Approximate values: calculated results with some random noise added.

System: the O_As-O_As complex in GaAs (remark: the host may rearrange around O_As–O_As(0)); functional: approximate HSE; pairing energy for neutral defects (energy released on pairing): 2.30 eV.
For the Mn_Ga-Cd_Ga complex in GaN, approximate HSE gives the pairing energy for neutral defects (energy released on pairing) as 0.8 eV.
We report the approximate HSE pairing energy for neutral defects (energy released on pairing) for the Cr_i-Zn_Si complex in Si as about 2.08 eV.
Approximate HSE puts the pairing energy for neutral defects (energy released on pairing) for Ga on Al's site next to Si on Al's site in wurtzite AlN (P63mc) at about 0.12 eV.
Estimated pairing energy for neutral defects (energy released on pairing) for a vacancy of O next to a vacancy of O in alpha-Al2O3 (R-3c) (approximate HSE): 0.4 eV.
For the In_Zn-Al_Zn complex in ZnO, approximate HSE gives the pairing energy for neutral defects (energy released on pairing) as -0.1 eV.
What does approximate HSE give for the pairing energy for neutral defects (energy released on pairing) of the Cd_Ga-Ca_Ga complex in GaN? about 0.03 eV.
The approximate HSE functional places the pairing energy for neutral defects (energy released on pairing) for the Ca_Ga-Al_Ga complex in GaN at about -0.24 eV.
For the Na_i-Mg_Si complex in quartz (SiO2) (P3221) (remark: the host may rearrange around Mg_Si(0)), the pairing energy for neutral defects (energy released on pairing) expected from approximate HSE is 7.00 eV.
Result for the Sn_Ga-Si_Ga complex in monoclinic Ga2O3, approximate HSE level, pairing energy for neutral defects (energy released on pairing): about -0.64 eV.
The approximate HSE prediction for the pairing energy for neutral defects (energy released on pairing) of the N_Ge-C_Ge complex in Ge is about 0.79 eV.
In approximate HSE, the pairing energy for neutral defects (energy released on pairing) associated with the Pt_Si-Ge_Si complex in Si is 0.38 eV.
In the case of the O_N-B_Si complex in sinoite (Si2N2O), the pairing energy for neutral defects (energy released on pairing) from approximate HSE is 5.88 eV.
Approximate HSE puts the pairing energy for neutral defects (energy released on pairing) for S on P's site next to a vacancy of In in zinc-blende InP (F-43m) (remark: S_P–v_In can rearrange into a lower defect; v_In(0) can rearrange into a lower defect; the host may rearrange around v_In(0); v_In can rearrange into a lower defect) at 1.21 eV.
Within approximate HSE, the pairing energy for neutral defects (energy released on pairing) for the S_O-Ag_Zn complex in ZnO comes to about 0.17 eV.
The table lists the approximate HSE pairing energy for neutral defects (energy released on pairing) for Al on Si's site next to O on N's site in Si2N2O (Cmc21) as about 5.82 eV.
Here the pairing energy for neutral defects (energy released on pairing) for the Re_W-N_S complex in 2H-WS2 (P63/mmc) (remark: the donor level of Re_W is probably too deep) is given by approximate HSE as 1.04 eV.
In approximate HSE, the pairing energy for neutral defects (energy released on pairing) associated with the Si_Ga-Al_Ga complex in monoclinic InGaZnO4 (P2/m, alloy with ordered site occupancy) is -0.1 eV.
